Estimates, from a fitted model

# ML-estimated static permittivity; ML-estimated volume per atom [Å³]; ML-estimated Young's modulus [gigapascals]
barium gadolinium vanadium oxide (Ba₂GdVO₆) 23, 15.89, 119
aluminum gallium chloride (Al₀.₉Ga₀.₁Cl₃) 4.8, 24.2, 20.3
IrAs3O9 (P-1) 7.3, 12.51, 95
neodymium molybdenum oxide (Nd₂Mo₅O₁₈) 11, 15.14, 74
CaGePtO₅ 11, 12.41, 140
zinc calcium oxide (Zn₀.₅Ca₀.₅O) 14, 12.37, 152
sodium vanadium magnesium sulfide (NaVMgS₄) 9, 22.3, 35.2
rubidium strontium bromide (Rb₂SrBr₄) 5.7, 39.4, 18.9
titanium yttrium oxide (Ti₀.₉₈₂₄Y₀.₀₁₇₆O₂) (#141) 47, 11.32, 184
chromium fluoride (Cr₃F₇) 5.7, 12.92, 69
BaNa2Ta2S7 35, 23.1, 55
Li₃.₁₂P₀.₉₉As₀.₀₁O₄ (#62) 5.9, 9.81, 101
HfSc4Ge5O18 12, 12.37, 172
TiRbBO₄ 13, 13.40, 105
magnesium zinc tungsten oxide (Mg₀.₉Zn₀.₁WO₄) 13, 10.97, 169
CeTeO₄ (#141) 14, 14.69, 119